{"formula": "cubic Mg₃Be₄ON₄", "sg": "#218", "case": "T = 300 K", "xc": "ML-DFT-r2SCAN", "C_V [MJ/(m³ K)]": 3.02}
{"formula": "orthorhombic calcium phosphide (Ca₅P₄)", "sg": "#64", "case": "T = 300 K", "xc": "ML-r2SCAN+rVV10", "C_V [MJ/(m³ K)]": 1.63}
{"formula": "triclinic Ga₂CuBSeS₃", "sg": "#2", "case": "T = 300 K", "xc": "ML-r2SCAN+rVV10", "C_V [MJ/(m³ K)]": 1.85}
{"formula": "orthorhombic hafnium tin sulfide (HfSnS₃)", "sg": "#62", "case": "T = 300 K", "xc": "ML-r2SCAN+rVV10", "C_V [MJ/(m³ K)]": 1.59}
{"formula": "trigonal MgHfTeO₆", "sg": "#163", "case": "T = 300 K", "xc": "ML-DFT-r2SCAN", "C_V [MJ/(m³ K)]": 2.56}
{"formula": "triclinic Mg₃Ge₆Sb₈", "sg": "#2", "case": "T = 300 K", "xc": "ML-r2SCAN+rVV10", "C_V [MJ/(m³ K)]": 1.37}
{"formula": "monoclinic CsZnAsO", "sg": "#5", "case": "T = 300 K", "xc": "ML-DFT-r2SCAN", "C_V [MJ/(m³ K)]": 1.44}
{"formula": "orthorhombic calcium tin oxide (Ca₂SnO₄)", "sg": "#74", "case": "T = 300 K", "xc": "ML-DFT-r2SCAN", "C_V [MJ/(m³ K)]": 2.24}
{"formula": "orthorhombic MgV₃Ni₁₃S₅O₁₅", "sg": "#19", "case": "T = 300 K", "xc": "ML-r2SCAN+U", "C_V [MJ/(m³ K)]": 2.93}
{"formula": "orthorhombic barium zinc hafnium oxide (Ba₂ZnHfO₅)", "sg": "#36", "case": "T = 300 K", "xc": "ML-r2SCAN+rVV10", "C_V [MJ/(m³ K)]": 2.25}
{"formula": "LiNaSnN2", "sg": "P21/c", "case": "at 300 K", "xc": "ML-DFT-r2SCAN", "C_V [MJ/(m³ K)]": 2.49}
{"formula": "PbAl2SnO6", "sg": "P1", "case": "at 300 K", "xc": "ML-r2SCAN+U", "C_V [MJ/(m³ K)]": 2.41}
{"formula": "M'-fergusonite HoTaO₄", "case": "T = 300 K", "xc": "ML-DFT-r2SCAN", "C_V [MJ/(m³ K)]": 2.61}
{"formula": "monoclinic Ba₃Si₂ZrN₆", "sg": "#12", "case": "T = 300 K", "xc": "ML-DFT-r2SCAN", "C_V [MJ/(m³ K)]": 1.94}
{"formula": "rhombohedral niobium gallium fluoride (NbGaF₆)", "sg": "#148", "case": "T = 300 K", "xc": "ML-r2SCAN+U", "C_V [MJ/(m³ K)]": 2.06}
{"formula": "monoclinic strontium zinc nickel fluoride (Sr₄ZnNiF₁₂)", "sg": "#14", "case": "T = 300 K", "xc": "ML-r2SCAN+U", "C_V [MJ/(m³ K)]": 2.60}
{"formula": "AgAlSiS4", "sg": "I-4", "case": "at 300 K", "xc": "ML-r2SCAN+rVV10", "C_V [MJ/(m³ K)]": 1.62}
{"formula": "orthorhombic lithium thallium protactinium sulfide (LiTlPaS₃)", "sg": "#63", "case": "T = 300 K", "xc": "ML-DFT-r2SCAN", "C_V [MJ/(m³ K)]": 1.52}
{"formula": "orthorhombic tin oxide (Sn₂O₅)", "sg": "#59", "case": "T = 300 K", "xc": "ML-r2SCAN+U+rVV10", "C_V [MJ/(m³ K)]": 2.41}
{"formula": "orthorhombic uranium hafnium niobium oxide (UHfNb₂O₁₀)", "sg": "#70", "case": "T = 300 K", "xc": "ML-DFT-r2SCAN", "C_V [MJ/(m³ K)]": 2.21}
{"formula": "monoclinic Al₃Cr₂GaAg₆O₁₂", "sg": "#9", "case": "T = 300 K", "xc": "ML-r2SCAN+U", "C_V [MJ/(m³ K)]": 2.70}
{"formula": "monoclinic barium calcium hydride (BaCa₂H₆)", "sg": "#15", "case": "T = 300 K", "xc": "ML-DFT-r2SCAN", "C_V [MJ/(m³ K)]": 1.52}
{"formula": "tetragonal ruthenium sulfide (RuS₂)", "sg": "#136", "case": "T = 300 K", "xc": "ML-DFT-r2SCAN", "C_V [MJ/(m³ K)]": 2.25}
{"formula": "monoclinic Ta₂AsP₂NO₃", "sg": "#4", "case": "T = 300 K", "xc": "ML-DFT-r2SCAN", "C_V [MJ/(m³ K)]": 2.05}